Estimated by a model fitted to DFT

Ti₂GaN(0001) on a Mg₃Sb₂(0001) substrate; surrogate r²SCAN+rVV10 (remark: this method failed a lab check: work of separation); work of separation (WoS) 2.8 J/m^2
Re(0001) on top of ZnGa₂O₄(001) (spinel structure); surrogate r²SCAN+rVV10 (remark: this method failed a lab check: a work of adhesion's change between two substrates); interfacial cleavage energy 1.4 J/m^2
TiGe₂(111) on a Sc₅Ge₃(101̄0) substrate; surrogate r²SCAN+rVV10; work of separation (WoS) 2.7 J/m^2
Pb(001) on top of Ta₂C(0001) (anti-CdI2 structure); surrogate r²SCAN+rVV10 (remark: this method has passed no lab check, and failed one on pairs that react); interfacial cleavage energy 2.6 J/m^2
Fd-3m ZnRh2O4(100) on F-43m NbRuSb(100); surrogate r²SCAN+rVV10; work of separation (WoS) 3.4 J/m^2
Y₂C(0001) on a Ca₂AsI(0001) substrate; surrogate r²SCAN+rVV10 (remark: this method failed a lab check: work of separation); work of separation (WoS) 0.7 J/m^2
Sc₂C(0001) on a CoSi₂(111) substrate; surrogate r²SCAN+rVV10; work of separation (WoS) 3.4 J/m^2
Os(0001) on a trigonal GeO₂(101̄0) substrate; surrogate r²SCAN+rVV10 (remark: this method failed a lab check: work of separation); work of separation (WoS) 3.5 J/m^2
Fm-3m CoSi2(111) on P63/mmc Tb(0001); surrogate r²SCAN+rVV10; work of separation (WoS) 4 J/m^2
Cmcm CaTi2O4(001) on P6322 Ni3N(10-11); surrogate r²SCAN+rVV10; work of separation (WoS) 2.3 J/m^2
CsS(101) on a Sr₃P₂O₈(011̄2) substrate; surrogate r²SCAN+rVV10; work of separation (WoS) 0.7 J/m^2
Mo(100) on a Nb₂Se(001) substrate; surrogate r²SCAN+rVV10; work of separation (WoS) 2.7 J/m^2
R-3m Pt2Te3(0001) on P-3m1 SrMg2Sb2(0001); surrogate r²SCAN+rVV10 (remark: this method failed a lab check: work of separation); work of separation (WoS) 0.5 J/m^2
InI(010) on a Li₂Te(110) substrate; surrogate r²SCAN+rVV10; work of separation (WoS) 0.4 J/m^2
Fm-3m Mg2Si(110) on Pnma CaSnO3(100); surrogate r²SCAN+rVV10; work of separation (WoS) 2 J/m^2
P63/mmc K3P(10-10) on I4/mmm KAgO(101); surrogate r²SCAN+rVV10; work of separation (WoS) 0.5 J/m^2
Cr₂AlC(0001) on a ScNbO₄(110) substrate; surrogate r²SCAN+rVV10 (remark: this method failed a lab check: work of separation); work of separation (WoS) 2 J/m^2
NiS(112̄0) on a SrPd₂(100) substrate; surrogate r²SCAN+rVV10; work of separation (WoS) 2.4 J/m^2
Pt₃Sn(111) on top of TiC(110) (rock salt structure); surrogate r²SCAN+rVV10 (remark: this method has passed no lab check, and failed one on pairs that react); interfacial cleavage energy 3.8 J/m^2
Ca(001) on top of NbSi₂(0001) (C40 structure); surrogate r²SCAN+rVV10 (remark: this method has passed no lab check, and failed one on pairs that react); interfacial cleavage energy 1.9 J/m^2
Ta₂C(0001) on a Co₂AlSi₂(112̄0) substrate; surrogate r²SCAN+rVV10; work of separation (WoS) 4.6 J/m^2
Ta(110) on a BeO₂H₂(001) substrate; surrogate r²SCAN+rVV10 (remark: this method failed a lab check: work of separation); work of separation (WoS) 0.8 J/m^2
CuAu(101) on top of SnO2-terminated BaSnO₃(001) (cubic perovskite structure); surrogate r²SCAN+rVV10 (remark: this method failed a lab check: a work of adhesion's change between two substrates); interfacial cleavage energy 1.4 J/m^2
MgPd(100) on a Tl₂PtCl₆(100) substrate; surrogate r²SCAN+rVV10 (remark: this method failed a lab check: work of separation); work of separation (WoS) 1.5 J/m^2
Ga(010) on IrO2(100) (rutile structure); surrogate r²SCAN+rVV10 (remark: this method has passed no lab check, and failed one on pairs that react); interfacial cleavage energy 3.3 J/m^2
Pb(111) on top of SrF₂(111) (fluorite structure); surrogate r²SCAN+rVV10 (remark: this method failed a lab check: a work of adhesion's change between two substrates); interfacial cleavage energy 0.2 J/m^2
I-4 Ni3P(110) on Pm-3m Fe4N(110); surrogate r²SCAN+rVV10; work of separation (WoS) 3.4 J/m^2
AuZn(111) on a Nb(100) substrate; surrogate r²SCAN+rVV10; work of separation (WoS) 3.6 J/m^2
CoAl(110) on top of CaCO₃(101̄4) (calcite structure); surrogate r²SCAN+rVV10 (remark: this method failed a lab check: a work of adhesion's change between two substrates); interfacial cleavage energy 0.6 J/m^2
WSe₂(0001) on an AlP(100) substrate; surrogate r²SCAN+rVV10; work of separation (WoS) 0.4 J/m^2
CsHgF₃(100) on a CdCl₂(0001) substrate; surrogate r²SCAN+rVV10; work of separation (WoS) 0.3 J/m^2
Pt(111) on top of YB-terminated YB₂(112̄1) (aluminium diboride structure); surrogate r²SCAN+rVV10 (remark: this method has passed no lab check, and failed one on pairs that react); interfacial cleavage energy 4.6 J/m^2